According to ML-HSE06 + spin-orbit coupling, In0.8125Ga0.1875As0.9375P0.0625/AlAs0.0625Sb0.9375 on In0.5625Ga0.4375As(110) (remark: this method failed a lab check) has a valence band offset ΔE$_v$ (positive if lower in AlAs$_{0.0625}$Sb$_{0.9375}$) of -0.37 eV. According to ML-HSE06 + spin-orbit coupling, the GaAs$_{1-x}$P$_x$ (x = 0.125)–Al$_{0.0625}$Ga$_{0.9375}$As$_{0.75}$Sb$_{0.25}$ heterointerface, pseudomorphic on GaAs(001) (remark: this method failed a lab check) has a valence band offset ΔE$_v$ (positive if lower in Al$_{0.0625}$Ga$_{0.9375}$As$_{0.75}$Sb$_{0.25}$) of -0.40 eV. According to ML-HSE06 + spin-orbit coupling, the AlAs–Si$_{1-x}$Ge$_x$ (x = 0.5) heterointerface, pseudomorphic on Si(001) (remark: this method failed a lab check) has a valence band offset ΔE$_v$ (positive if lower in Si$_{0.5}$Ge$_{0.5}$) of -0.67 eV. According to ML-HSE06 + spin-orbit coupling, the In$_x$Al$_{1-x}$As (x = 0.25)–In$_x$Al$_{1-x}$Sb (x = 0.25) heterointerface, pseudomorphic on GaSb(001) (remark: this method failed a lab check) has a valence band offset ΔE$_v$ (positive if lower in In$_{0.25}$Al$_{0.75}$Sb) of -0.54 eV. At the ML-HSE06 + spin-orbit coupling level, the Ge$_{1-x}$Sn$_x$ (x = 0.125)–Si$_{1-x}$Ge$_x$ (x = 0.125) heterointerface, pseudomorphic on Si$_{0.78125}$Ge$_{0.21875}$(001) (remark: this method failed a lab check) shows a valence band offset ΔE$_v$ (positive if lower in Si$_{0.875}$Ge$_{0.125}$) of 1.14 eV. At the ML-HSE06 + spin-orbit coupling level, the In$_{0.625}$Ga$_{0.375}$As$_{0.9375}$P$_{0.0625}$–In$_{0.125}$Al$_{0.875}$P$_{0.75}$Sb$_{0.25}$ heterointerface, pseudomorphic on GaAs(001) (remark: this method failed a lab check) shows a valence band offset ΔE$_v$ (positive if lower in In$_{0.125}$Al$_{0.875}$P$_{0.75}$Sb$_{0.25}$) of 0.45 eV. At the ML-HSE06 + spin-orbit coupling level, AlAs0.875P0.125/AlAs0.125P0.4375Sb0.4375 on GaAs(001) (remark: this method failed a lab check) shows a valence band offset ΔE$_v$ (positive if lower in AlAs$_{0.125}$P$_{0.4375}$Sb$_{0.4375}$) of -0.67 eV. According to ML-HSE06 + spin-orbit coupling, the InAs–Al$_x$Ga$_{1-x}$As (x = 0.125) heterointerface, pseudomorphic on In$_{0.325}$Ga$_{0.675}$As(110) (remark: this method failed a lab check) has a valence band offset ΔE$_v$ (positive if lower in Al$_{0.125}$Ga$_{0.875}$As) of 0.29 eV. According to ML-HSE06 + spin-orbit coupling, Hg0.375Zn0.3125Mg0.3125S0.4375Se0.3125Te0.25/InP on InP(001) (remark: this method failed a lab check) has a valence band offset ΔE$_v$ (positive if lower in InP) of -0.09 eV. At the ML-HSE06 + spin-orbit coupling level, the Si–Al$_x$Ga$_{1-x}$As (x = 0.125) heterointerface, pseudomorphic on Si(110) (remark: this method failed a lab check) shows a valence band offset ΔE$_v$ (positive if lower in Al$_{0.125}$Ga$_{0.875}$As) of -0.45 eV. According to ML-HSE06 + spin-orbit coupling, the In$_x$Ga$_{1-x}$As (x = 0.3125)–In$_{0.1875}$Al$_{0.8125}$As$_{0.8125}$Sb$_{0.1875}$ heterointerface, pseudomorphic on InAs(001) (remark: this method failed a lab check) has a valence band offset ΔE$_v$ (positive if lower in In$_{0.1875}$Al$_{0.8125}$As$_{0.8125}$Sb$_{0.1875}$) of 0.28 eV. At the ML-HSE06 + spin-orbit coupling level, the In$_x$Al$_{1-x}$As (x = 0.9375)–Zn$_{0.6875}$Cd$_{0.3125}$S$_{0.4375}$Se$_{0.5625}$ heterointerface, pseudomorphic on InP(001) (remark: this method failed a lab check) shows a valence band offset ΔE$_v$ (positive if lower in Zn$_{0.6875}$Cd$_{0.3125}$S$_{0.4375}$Se$_{0.5625}$) of 1.00 eV. According to ML-HSE06 + spin-orbit coupling, In0.625Ga0.375As0.1875P0.8125/In0.5Al0.5As on InP(110) (remark: this method failed a lab check) has a valence band offset ΔE$_v$ (positive if lower in In$_{0.5}$Al$_{0.5}$As) of 0.00 eV. According to ML-HSE06 + spin-orbit coupling, the In$_{0.0625}$Al$_{0.75}$Ga$_{0.1875}$N–Al$_x$Ga$_{1-x}$N (x = 0.5) heterointerface, pseudomorphic on GaN(10$\bar{1}$0) (remark: this method failed a lab check) has a valence band offset ΔE$_v$ (positive if lower in Al$_{0.5}$Ga$_{0.5}$N) of -0.12 eV. At the ML-HSE06 + spin-orbit coupling level, the AlSb–Zn$_{0.375}$Cd$_{0.25}$Mg$_{0.375}$Se heterointerface, pseudomorphic on InAs(110) (remark: this method failed a lab check) shows a valence band offset ΔE$_v$ (positive if lower in Zn$_{0.375}$Cd$_{0.25}$Mg$_{0.375}$Se) of 1.53 eV. At the ML-HSE06 + spin-orbit coupling level, the InAs$_{1-x}$P$_x$ (x = 0.1875)–MgSe heterointerface, pseudomorphic on Si$_{0.5}$Ge$_{0.5}$(001) (remark: this method failed a lab check) shows a valence band offset ΔE$_v$ (positive if lower in MgSe) of 1.94 eV.